Estimated by a model fitted to DFT

According to estimated HSE06, Li on C's site next to a vacancy of C in C (space group Fd-3m) has a binding energy (positive if they attract) (Li_C(-1) + v_C(-1) → Li_C–v_C(-2)) of 7.08 eV.
At the estimated HSE06 level, a defect pair of gallium incorporated on the hafnium sublattice and arsenic incorporated on the hafnium sublattice (Ga(Hf)–As(Hf)) in monoclinic HfZrO4 (space group Pc) (atomically ordered alloy) shows a binding energy (positive if they attract) (between neutral defects) of 3.37 eV.
According to estimated HSE06, N on Si's site next to interstitial Mn in diamond cubic Si (space group Fd-3m) (remark: shallow levels aren't counted) has a transition level above valence band (+1/0) of 0.54 eV.
At the ML-predicted HSE06 level, a defect pair of an interstitial lithium atom and carbon incorporated on the yttrium sublattice (Li(i)–C(Y)) in cubic Y2O3 (space group Ia-3) shows a binding energy (positive if they attract) (C_Y(+3) + Li_i(+1) → C_Y–Li_i(+4)) of 0.06 eV.
At the ML-estimated HSE06 level, a defect pair of scandium incorporated on the hafnium sublattice and nitrogen incorporated on the oxygen sublattice (Sc(Hf)–N(O)) in monoclinic HfO2 (space group P21/c) shows a binding energy (positive if they attract) (N_O(-1) + Sc_Hf(-1) → N_O–Sc_Hf(-2)) of -0.4 eV.
According to ML-HSE06, a defect pair of a native oxygen interstitial and an interstitial copper atom (O(i)–Cu(i)) in low quartz (SiO2) has a binding energy (positive if they attract) (Cu_i(+1) + O_i(-1) → Cu_i–O_i(0)) of 2.44 eV.
According to ML-predicted r2SCAN, tantalum diffusing interstitially in bixbyite Sc2O3 (space group Ia-3) (5+ charge state) has a migration barrier of 2.35 eV.
At the ML-predicted HSE06 level, a defect pair of lutetium incorporated on the magnesium sublattice and indium incorporated on the magnesium sublattice (Lu(Mg)–In(Mg)) in MgO shows a binding energy (positive if they attract) (In_Mg(+1) + Lu_Mg(+1) → In_Mg–Lu_Mg(+2)) of -0.48 eV.
According to ML-estimated HSE06, a defect pair of an interstitial nitrogen atom and a zirconium-site vacancy (N(i)–V(Zr)) in monoclinic ZrO2 has a binding energy (positive if they attract) (Fermi level at the host's own trapped hole's level) of 3.14 eV.
According to estimated r2SCAN, diffusion of aluminum-site strontium via aluminum vacancies in θ-Al2O3 (space group C2/m) (4- charge state) has a migration barrier of 2.97 eV.
At the ML-estimated HSE06 level, a defect pair of an interstitial oxygen atom and strontium incorporated on the zinc sublattice (O(i)–Sr(Zn)) in ZnSe shows a binding energy (positive if they attract) (Sr_Zn(0) + O_i(+1) → Sr_Zn–O_i(+1)) of 0.3 eV.
At the surrogate r2SCAN level, diffusion of phosphorus-site carbon via phosphorus vacancies in GaP (neutral charge state) shows a migration barrier of 2.67 eV.
At the surrogate HSE06 level, a defect pair of phosphorus incorporated on the boron sublattice and nitrogen incorporated on the arsenic sublattice (P(B)–N(As)) in cubic BAs shows a binding energy (positive if they attract) (N_As(0) + P_B(+1) → N_As–P_B(+1)) of 1.44 eV.
At the ML-predicted HSE06 level, Sc on Hf's site next to Sc on Hf's site in HfSiO4 (space group I41/amd) shows a binding energy (positive if they attract) (between neutral defects) of 0.5 eV.
At the surrogate r2SCAN level, barium diffusing interstitially in 4H-SiC (space group P63mc) (2+ charge state) shows a migration barrier of 2.24 eV.
At the estimated HSE06 level, a defect pair of an interstitial hydrogen atom and titanium incorporated on the gallium sublattice (H(i)–Ti(Ga)) in GaAs (remark: shallow levels aren't counted) shows a transition level below conduction band (+1/0) of 0.96 eV.